Learned estimates of DFT results for known or invented materials

According to ML-r²SCAN+rVV10 shifted to the HSE06 gap, Sr₄SbTe₂Br (I4/mmm, no. 139) has a refractive index for 589 nm light polarised parallel to the c-axis of 2.80.

According to ML-r²SCAN shifted to the HSE06 gap, Cs₂TiMo₃O₁₂ (C2/c, no. 15) has a refractive index for 589 nm light polarised parallel to the c-axis of 1.98.

According to ML-r²SCAN+rVV10 shifted to the HSE06 gap, BaSrAs2 (P-6m2) has a refractive index for 589 nm light polarised parallel to the c-axis of 4.16.

According to ML-r²SCAN shifted to the HSE06 gap, InTiTaO₆ (P3̄1c, no. 163) has a refractive index for 589 nm light polarised parallel to the c-axis of 2.14.

At the ML-r²SCAN shifted to the HSE06 gap level, Tl₂MnZrS₄ (C2/c, no. 15) shows a refractive index for 589 nm light polarised parallel to the c-axis of 3.34.

According to ML-r²SCAN+rVV10 shifted to the HSE06 gap, NaZnP (P6̄m2, no. 187) has a refractive index for 589 nm light polarised parallel to the c-axis of 2.71.

According to ML-r²SCAN shifted to the HSE06 gap, Ca₃NaTaO₆ (P1̄, no. 2) has a refractive index for 589 nm light polarised parallel to the c-axis of 1.91.

According to ML-r²SCAN shifted to the HSE06 gap, La6Ge3S14 (P3) has a refractive index for 589 nm light polarised parallel to the c-axis of 2.82.